Neutral V_{O} in tetragonal Al3MgO in P4/mmm (μ_O at the O-rich limit) was studied in ML-r²SCAN, where its energy of formation equals 5.33 eV. A neutral N vacancy in Li2(NH3)2AsH in P1 (N-rich) was studied in ML-r²SCAN, where its energy of formation equals 1.86 eV. Neutral v_{O} in monoclinic VNb2Ba4NO10 in C2 (μ_O at the O-rich limit) was studied in ML-r²SCAN, where its energy of formation equals 4.64 eV. Within ML-r²SCAN, neutral V_{Ag} in monoclinic AlMgAgTe3 in Cm (μ_Ag at the Ag-rich limit) is found to have an energy of formation of 0.43 eV. A neutral Cr vacancy in Cs2CrO4 in Pnma (Cr-rich) was studied in ML-r²SCAN, where its energy of formation equals 10.53 eV. Neutral V_{Sc} in orthorhombic NbScO4 in Pnc2 (μ_Sc at the Sc-rich limit) was studied in ML-r²SCAN, where its energy of formation equals 13.82 eV. Within ML-r²SCAN, neutral V_{O} in cubic Fe4Zn3O6F6 in I-43m (μ_O at the O-rich limit) is found to have an energy of formation of 3.80 eV. A neutral O vacancy in BaSb2O6 in P-31m (O-rich) was studied in ML-r²SCAN, where its energy of formation equals 4.00 eV. Within ML-r²SCAN, a neutral O vacancy in BaLaBiO4 in Imma (O-rich) is found to have an energy of formation of 4.06 eV. Neutral V_{Al} in orthorhombic RhAlZr3 in Cmcm (μ_Al at the Al-rich limit) was studied in ML-r²SCAN, where its energy of formation equals 2.54 eV. Neutral V_{Bi} in rhombohedral BiSb2Te4 in R-3m (μ_Bi at the Bi-rich limit) was studied in ML-r2SCAN+rVV10, where its energy of formation equals -0.65 eV. Neutral V_{Mg} in rhombohedral SrMg2P2O8 in R-3 (μ_Mg at the Mg-rich limit) was studied in ML-r2SCAN+U, where its energy of formation equals 10.15 eV. Neutral V_{S} in tetragonal GaAgS2 in I-42d (μ_S at the S-rich limit) was studied in ML-r²SCAN, where its energy of formation equals 2.53 eV. A neutral Zn vacancy in Na2MgZnP2 in Pna21 (Zn-rich) was studied in ML-r²SCAN, where its energy of formation equals 2.17 eV. Neutral V_{N} in monoclinic AuSiNS in P21/c (μ_N at the N-rich limit) was studied in ML-r²SCAN, where its energy of formation equals 4.27 eV. Within ML-r²SCAN, neutral V_{O} in tetragonal SiO2 in I41/amd (μ_O at the O-rich limit) is found to have an energy of formation of 6.20 eV. Within ML-r²SCAN, a neutral O vacancy in MgSiO3 in P21/c (O-rich) is found to have an energy of formation of 6.09 eV. Neutral V_{Pt} in hexagonal SnPt3Sb2 in P63/mmc (μ_Pt at the Pt-rich limit) was studied in ML-r2SCAN+rVV10, where its energy of formation equals 0.83 eV. Neutral V_{Er} in triclinic WErPrO6 in P1 (μ_Er at the Er-rich limit) was studied in ML-r²SCAN, where its energy of formation equals 13.80 eV. Neutral V_{Ir} in rhombohedral IrBaO3 in R-3m (μ_Ir at the Ir-rich limit) was studied in ML-r²SCAN, where its energy of formation equals 0.60 eV. Within ML-r²SCAN, a neutral Ba vacancy in KBaIn2Nb4O12 in R-3m (Ba-rich) is found to have an energy of formation of 4.70 eV. Within ML-r²SCAN, neutral V_{Pd} in cubic Pd2Mo3C in P4132 (μ_Pd at the Pd-rich limit) is found to have an energy of formation of 1.96 eV. Neutral V_{N} in cubic GaTi3N in Pm-3m (μ_N at the N-rich limit) was studied in ML-r²SCAN, where its energy of formation equals 3.95 eV. Within ML-r2SCAN+rVV10, a neutral Te vacancy in AgCuGa2Te2Se2 in C2 (Te-rich) is found to have an energy of formation of 2.27 eV. Neutral V_{Cu} in orthorhombic CuY4S3 in Cmmm (μ_Cu at the Cu-rich limit) was studied in ML-r2SCAN+rVV10, where its energy of formation equals 0.51 eV. Within ML-r2SCAN+rVV10, neutral V_{Zn} in triclinic Al16Zn8Li16Te39 in P1 (μ_Zn at the Zn-rich limit) is found to have an energy of formation of 0.74 eV. Within ML-r²SCAN, neutral V_{O} in monoclinic Zr3Bi2Sc2O12 in Pc (μ_O at the O-rich limit) is found to have an energy of formation of 4.46 eV. Within ML-HSE06, neutral V_{S} in orthorhombic YAsS3 in Pnma (μ_S at the S-rich limit) is found to have an energy of formation of 1.51 eV. Within ML-r2SCAN+rVV10, a neutral Ge vacancy in Be2BaGe5As2Te2 in P-4m2 (Ge-rich) is found to have an energy of formation of 1.42 eV. A neutral Y vacancy in Y4Te7 in P-42m (Y-rich) was studied in ML-r²SCAN, where its energy of formation equals 4.55 eV. Within ML-r²SCAN, a neutral Cu vacancy in Cu2WTe4 in I-42m (Cu-rich) is found to have an energy of formation of 1.08 eV. Neutral V_{Mg} in rhombohedral InMgPSe in R3m (μ_Mg at the Mg-rich limit) was studied in ML-r²SCAN, where its energy of formation equals 4.86 eV.